Machine-learning estimates, not calculations

Task: estimate the ML-predicted r²SCAN+rVV10 result for CsH(100) covered by CdF2(111).
Answer: work per unit area to separate the interface into two free surfaces 0.5 J/m2

Q: What does ML-predicted r²SCAN+rVV10 give for NbRh3(111) covered by Ru(0001)?
A: The work per unit area to separate the interface into two free surfaces is 5.8 J/m2.